Estimates from a network trained on simulations for possibly hypothetical materials:

R-3m Ti5Al2C3(0001) on Pnma LaGaO3(100)
functional: ML-r2SCAN+rVV10
remark: this method failed a lab check
interface separation energy: 3.31 J/m^2

melt-quenched amorphous Ga7Se34Te59
functional: ML-r2SCAN+rVV10
remark: a learned potential made the glass
ΔE_f: 0.00 eV/atom

melt-quenched amorphous Si0.82Al0.18OxNy (N/(N+O) = 0.9)
functional: ML-r²SCAN
remark: a learned potential made the glass
total dielectric constant (electronic + ionic): 8.7

SbTe2As3O10 in R-3m
functional: ML-r2SCAN+rVV10
remark: without LO-TO splitting
highest-frequency Γ mode without LO–TO splitting: 836 cm-1

melt-quenched amorphous Ge34S45Si21
functional: an ML model of a learned potential
density ρ: 2.72 g/cm^3

Sr6MnPd6Pt4Rh6 in P-4m2, No. 115
functional: ML-GGA-PBEsol
shear modulus G: 45.6 GPa

La2NiO5 in Pc, No. 7
functional: ML-r2SCAN+U
E_f: -2.69 eV/atom

junction between In0.25Al0.4375Ga0.3125N and ZnO (substrate: ZnO(10−10))
functional: ML-HSE06+SOC
remark: this method failed a lab check
CBM of ZnO relative to In0.25Al0.4375Ga0.3125N: -0.18 eV